{"compound": "bilayer of PdAs", "method": "ML-r2SCAN+rVV10", "remark": "this method failed a lab check", "work of separation [J/m²]": 0.529}